Approximate values from a learned model for known or invented materials:

Calculations on Te<sub>2</sub>Mn<sub>3</sub>O<sub>12</sub> (R-3) with ML-r2SCAN+U yield a K<sub>0</sub> of 105 GPa. Calculations on the Ba<sub>2</sub>HfSnO<sub>6</sub> (101) surface (P4/mmm) with ML-r2SCAN meta-GGA yield a surface energy σ of 1.3 J/m². With ML-r2SCAN+rVV10, we obtain for amorphous Zn76Sn17In7 oxide (remark: a learned potential made the glass) a mass density of 6.0 g/cm3. Calculations on amorphous Y38Zr36Hf26 oxynitride with 15% N with ML-r2SCAN+rVV10 (remark: a learned potential made the glass) yield a Young's modulus of 131 GPa. With ML-r2SCAN+rVV10, we obtain for P-4m2 InGaP2(001) [zincblende (100)] on I-42d CuGaS2(110), fit 2 (remark: this method failed a lab check) an ideal work of separation of 0.9 J/m². Calculations on ZnGaSiN<sub>3</sub> (C222<sub>1</sub>) with ML-r2SCAN meta-GGA yield a shear modulus of 120 GPa. Calculations on BaZrO<sub>3</sub>(100) with a NbB(010) overlayer with ML-r2SCAN+rVV10 with HSE06 band edges (remark: this method failed a lab check) yield an n-SBH of 1.0 eV. With ML-r2SCAN meta-GGA, we obtain for the (001) surface of W2CCoB3 (Cmcm) a surface energy σ of 2.9 J/m². Calculations on glassy Zr–Lu–Ba–O (18.1 at.% Zr, 12.8 at.% Lu, 6.8 at.% Ba and 62.3 at.% O) with ML-r2SCAN with HSE06's shift (remark: a learned potential made the glass; this method failed a lab check) yield an estimated Tauc-plot optical bandgap of 5.2 eV. Calculations on Na<sub>2</sub>CrSbTe<sub>4</sub> (P1) with ML-r2SCAN+rVV10 yield a formation energy of -0.6 eV atom⁻¹. With ML-r2SCAN meta-GGA, we obtain for V<sub>4</sub>MoFe<sub>3</sub> (Pmmm) an intraband plasma frequency of 4.4 eV. With ML-r2SCAN+rVV10, we obtain for glassy Zr<sub>27.4</sub>Hf<sub>3.4</sub>Al<sub>3</sub>O<sub>66.2</sub> (remark: a learned potential made the glass) a Young's modulus of 142 GPa.